Machine-learning estimates, not calculations

{"formula": "bulk 2H-WS2", "case": "complex of an I_S substitution and Ti in place of one W atom", "xc": "ML-estimated HSE06", "complex binding energy, I_S(+1) + Ti_W(-2) → I_S–Ti_W(-1) [eV]": 1.26}
{"formula": "ZrO2", "case": "substitutional As on the O sublattice diffusing with a O vacancy [+1], tetragonal", "xc": "ML-estimated r2SCAN", "long-range migration barrier [eV]": 2.63}
{"formula": "SiC", "sg": "F-43m", "case": "Lu(C) diffusing via V(C) with charge +3, 3C", "xc": "estimated r2SCAN", "energy barrier for diffusion (excluding formation) [eV]": 5.67}
{"formula": "Y3Al5O12", "sg": "Ia-3d", "case": "0 state of S_O bound to a nearest-neighbour O vacancy, garnet", "xc": "surrogate r2SCAN", "migration barrier [eV]": 3.43}
{"formula": "β-Ga2O3", "sg": "C2/m", "case": "S at a site normally held by O and Sb occupying one Ga site side by side", "xc": "ML-predicted HSE06", "binding energy at E_F = mid-gap [eV]": -0.03}
{"formula": "zinc-blende GaAs", "case": "substitutional N on the As site in the first coordination shell of the Zr-on-Ga substitution", "xc": "ML-HSE06", "defect-pair binding energy for N_As(0) + Zr_Ga(+1) → N_As–Zr_Ga(+1) [eV]": 0.27}
{"formula": "β-Si3N4", "case": "As_Si-Ge_Si pair", "xc": "ML-predicted HSE06", "remark": "shallow levels aren't counted", "thermodynamic +1/-1 level above the valence band [eV]": 3.47}
{"formula": "2H-MoS2", "sg": "P63/mmc", "case": "C occupying one S site as a nearest neighbour of the Na-on-Mo substitution", "xc": "ML-predicted HSE06", "remark": "shallow levels aren't counted", "ε(0/-1) above the valence band maximum [eV]": 0.52}
{"formula": "MgO", "sg": "Fm-3m", "case": "Ag migration by the interstitial mechanism, rock-salt, charge +2", "xc": "surrogate r2SCAN", "migration barrier [eV]": 0.82}
{"formula": "bixbyite Sc2O3", "case": "Ba_Sc-F_O pair", "xc": "ML-estimated HSE06", "remark": "shallow levels aren't counted", "ε(+1/0) measured down from the conduction band edge [eV]": 4.79}
{"formula": "GaSb", "sg": "F-43m", "case": "-4 state of Ca_Ga with a neighbouring V_Ga, zinc-blende", "xc": "estimated r2SCAN", "migration barrier [eV]": 2.11}
{"formula": "α-quartz GeO2", "case": "complex of Be on the Ge sublattice and Nb at a site normally held by Ge at nearest-neighbour separation", "xc": "ML-estimated HSE06", "reaction energy gain for Be_Ge(-1) + Nb_Ge(+1) → Be_Ge–Nb_Ge(0) [eV]": 1.35}
{"formula": "wurtzite AlN", "case": "C on Al's site next to Si on Al's site", "xc": "estimated HSE06", "binding energy in the neutral charge state [eV]": 2.62}
{"formula": "wurtzite BeO", "case": "Si on Be's site next to Y on Be's site", "xc": "estimated HSE06", "binding energy (positive if they attract) (Si_Be(-2) + Y_Be(-1) → Si_Be–Y_Be(-3)) [eV]": 2.11}
{"formula": "zircon-type HfSiO4", "case": "one Ge atom in place of a host Hf atom and one Ag atom in place of a host Si atom side by side", "xc": "ML-estimated HSE06", "remark": "shallow levels aren't counted", "-3/-5 thermodynamic level (from VBM) [eV]": 5.95}
{"formula": "wurtzite ZnO", "case": "C on Zn's site next to Ga on Zn's site", "xc": "ML-predicted HSE06", "binding energy for C_Zn(0) + Ga_Zn(+1) → C_Zn–Ga_Zn(+1) [eV]": 0.28}
{"formula": "α-quartz SiO2", "case": "As occupying one Si site and an interstitial K atom side by side", "xc": "estimated HSE06", "defect-pair binding energy for As_Si(-1) + K_i(-1) → As_Si–K_i(-2) [eV]": 0.68}
{"formula": "CaF2", "sg": "Fm-3m", "case": "P on Ca's site next to W on Ca's site", "xc": "surrogate HSE06", "remark": "shallow levels aren't counted", "distance of the -1/-2 level below the conduction band [eV]": 1.67}
{"formula": "corundum (Al2O3)", "case": "Sn_Al substitution paired with a V_O vacancy", "xc": "surrogate HSE06", "remark": "shallow levels aren't counted", "E(-2/-3) − E_VBM [eV]": 7.76}
{"formula": "diamond cubic Si", "case": "Bi on the Si sublattice paired with an interstitial Na atom at nearest-neighbour distance", "xc": "surrogate HSE06", "remark": "shallow levels aren't counted", "charge transition level (+2/+1) below the conduction band minimum [eV]": 0.36}
{"formula": "cuprite Cu2O", "case": "F_i-Li_i complex", "xc": "surrogate HSE06", "binding energy for E_F pinned at the conduction band's bottom [eV]": 0.68}
{"formula": "monoclinic HfO2", "case": "nearest-neighbour configuration of the Li_i defect and the W_Hf substitutional defect", "xc": "ML-HSE06", "remark": "shallow levels aren't counted", "location of ε(+2/+1) above the valence band edge [eV]": 3.27}
{"formula": "crystalline InGaZnO4, with Ga and Zn ordered in rows", "case": "Lu_Zn substitution paired with Sn at an In site", "xc": "ML-predicted HSE06", "equilibrium binding energy at the valence band's top [eV]": -0.26}
{"formula": "rutile TiO2", "case": "N on O's site next to interstitial Cu", "xc": "ML-HSE06", "remark": "shallow levels aren't counted", "thermodynamic 0/-1 level above the valence band [eV]": 3.26}